NaFeNbS3 in P21/m | ML-r²SCAN | total (electronic + ionic) dielectric constant 21.3
SrCo2P2O8 in P21/c, monoclinic | ML-r2SCAN+U and HSE06 | total (electronic + ionic) dielectric constant 6.9
Mn2FeO3 in I-4m2 | ML-r2SCAN+U and HSE06 | total (electronic + ionic) dielectric constant 10.5
Cu2SiO4 in Pnma, orthorhombic | ML-r2SCAN+U and HSE06 | total (electronic + ionic) dielectric constant 6.6
Cs2BeI4 in Pnma | ML-r2SCAN and r2SCAN+rVV10 | total (electronic + ionic) dielectric constant 6.52
UCe2K2S6 in P1, triclinic | ML-r2SCAN and r2SCAN+rVV10 | total (electronic + ionic) dielectric constant 12.2
CdIn2S4 in Fd-3m | ML-r²SCAN | total (electronic + ionic) dielectric constant 12.3
Ga2Mo3O12 in Pbcn | ML-r2SCAN0 | total (electronic + ionic) dielectric constant 6.7
copper(I) ferrite (CuFeO2) in R-3m, rhombohedral | ML-r2SCAN+U and PBEsol+U | total (electronic + ionic) dielectric constant 17.4
TiZnAg2O4 in P2/m, monoclinic | ML-r2SCAN+U and HSE06 | total (electronic + ionic) dielectric constant 27.7
Ag3As2C2O20F20 in C2/c, monoclinic | ML-r2SCAN and r2SCAN+rVV10 | total (electronic + ionic) dielectric constant 5.23
Fe2Zn4O7 in C2/m, monoclinic | ML-r2SCAN+U, with HSE06's ε∞ | total (electronic + ionic) dielectric constant 12.2